Output of a DFT surrogate for real and hypothetical materials (not first-principles results)

## amorphous Si0.48Hf0.34Zr0.18O2
ML-r2SCAN with HSE06's shift results
remark: a learned potential made the glass; this method failed a lab check
estimated optical band gap (Tauc): 5.7 eV

## amorphous Sb52Ge16Ga14S18
ML-r2SCAN with HSE06's shift results
remark: a learned potential made the glass; this method failed a lab check
estimated optical band gap (Tauc): 0.3 eV

## amorphous Se84Mg16 oxynitride with 51% N
ML-r2SCAN with HSE06's shift results
remark: a learned potential made the glass; this method failed a lab check
estimated optical band gap (Tauc): 3.2 eV

## amorphous Ge0.23Sb0.07Se0.7
ML-r2SCAN with HSE06's shift results
remark: a learned potential made the glass; this method failed a lab check
estimated optical band gap (Tauc): 1.7 eV

## amorphous Al54Ba21In17Hf8 oxynitride with 34% N
ML-r2SCAN with HSE06's shift results
remark: a learned potential made the glass; this method failed a lab check
estimated optical band gap (Tauc): 3.3 eV

## amorphous indium silicon aluminum oxynitride (Si/(In+Si+Al) = 0.11, Al/(In+Si+Al) = 0.09, N/(N+O) = 0.5)
ML-r2SCAN with HSE06's shift results
remark: a learned potential made the glass; this method failed a lab check
estimated optical band gap (Tauc): 1.9 eV

## amorphous Ge48B41Fe11 oxynitride with 30% N
ML-r2SCAN with HSE06's shift results
remark: a learned potential made the glass; this method failed a lab check
estimated optical band gap (Tauc): 3.9 eV

## amorphous Ta52Y45Si3 oxide
ML-r2SCAN with HSE06's shift results
remark: a learned potential made the glass; this method failed a lab check
estimated optical band gap (Tauc): 5.0 eV

## amorphous Ge5S89Se6
ML-r2SCAN with HSE06's shift results
remark: a learned potential made the glass; this method failed a lab check
estimated optical band gap (Tauc): 2.4 eV

## amorphous Sb0.19Te0.71S0.1
ML-r2SCAN with HSE06's shift results
remark: a learned potential made the glass; this method failed a lab check
estimated optical band gap (Tauc): 0.5 eV

## amorphous Si0.06Te0.58Se0.36
ML-r2SCAN with HSE06's shift results
remark: a learned potential made the glass; this method failed a lab check
estimated optical band gap (Tauc): 0.7 eV

## amorphous Sn48Se33Te19
ML-r2SCAN with HSE06's shift results
remark: a learned potential made the glass; this method failed a lab check
estimated optical band gap (Tauc): 0.6 eV

## amorphous Si21Ge20Sb37Te22
ML-r2SCAN with HSE06's shift results
remark: a learned potential made the glass; this method failed a lab check
estimated optical band gap (Tauc): 0.4 eV

## amorphous Si0.8Y0.2O1.9
ML-r2SCAN with HSE06's shift results
remark: a learned potential made the glass; this method failed a lab check
estimated optical band gap (Tauc): 6.7 eV

## amorphous Sn0.03Te0.09Se0.88
ML-r2SCAN with HSE06's shift results
remark: a learned potential made the glass; this method failed a lab check
estimated optical band gap (Tauc): 1.2 eV

## glassy 76TeO2·24TiO2
ML-r2SCAN with HSE06's shift results
remark: a learned potential made the glass; this method failed a lab check
estimated optical band gap (Tauc): 3.5 eV